Surrogate-model predictions

formula & space group & case & theory & remark & result \\
\hline
alpha-gallium(III) nitride & - & Ta–In defect pair (Ta$_{Ga}$–In$_{Ga}$) & ML-estimated HSE06 hybrid DFT & shallow levels aren't counted & (+/0) charge transition level above the VBM 2.99 eV \\
monoclinic HfO2 & P21/c & N on O's site next to interstitial Cr & ML-predicted HSE06 hybrid DFT & shallow levels aren't counted & (-/2-) charge transition level above the VBM 5.25 eV \\
alpha-aluminium oxide & R$\bar{3}$c & Y–S defect pair (Y$_{Al}$–S$_{O}$) & ML-estimated HSE06 hybrid DFT & shallow levels aren't counted & (4+/2+) charge transition level above the VBM 0.75 eV \\
zinc blende ZnS & - & complex of K substituting for Zn and O substituting for S & ML-estimated HSE06 hybrid DFT & shallow levels aren't counted & (0/-) charge transition level above the VBM 0.65 eV \\